Ni5VGe4 (Fmmm, #69)
functional: ML-r2SCAN
ħω_p: 2.81 eV

Sn6MgHfGe14 (R-3m, #166)
functional: ML-r2SCAN
ħω_p: 1.74 eV

Tm3S4 (Cmmm, #65)
functional: ML-r2SCAN
ħω_p: 3.90 eV

CaMgHf4 (F-43m)
functional: ML-r2SCAN, from the Fermi surface
direction-averaged plasma frequency: 2.51 eV

Pb3SiO8 (Immm, #71)
functional: ML-r2SCAN
ħω_p: 0.97 eV

Nb5V (Cmmm)
functional: ML-r2SCAN
ħω_p: 4.88 eV

Al16Co7Sc6 (Fm-3m, #225)
functional: ML-r2SCAN
ħω_p: 1.98 eV

Pt3Rh2La (Pbam, #55)
functional: ML-r2SCAN
ħω_p: 4.32 eV

In2PdY2 (Amm2, #38)
functional: ML-r2SCAN
ħω_p: 3.61 eV

TaHfCAs (P63mc, #186)
functional: ML-r2SCAN
ħω_p: 2.89 eV

CoYSi (P4/nmm, #129)
functional: ML-r2SCAN
ħω_p: 2.69 eV

Sc3Pd12Sb (P4/mmm)
functional: ML-r2SCAN
ħω_p: 3.07 eV

InCo4Rh2Si3 (P-4m2, #115)
functional: ML-r2SCAN
ħω_p: 3.27 eV

NiV8C4S8 (R-3m)
functional: ML-r2SCAN
ħω_p: 1.99 eV

Ni8Hf (I4/mmm, #139)
functional: ML-r2SCAN
ħω_p: 4.24 eV

Nb12Ge10W2C (P4/mmm, #123)
functional: ML-r2SCAN
ħω_p: 3.28 eV